# Estimates from a network trained on simulations (not simulated directly)

In11S16 (R-3m), In–S exchange defect, charge: 0 by ML-r2SCAN+rVV10 => energy to exchange two nearby atoms 2.51 eV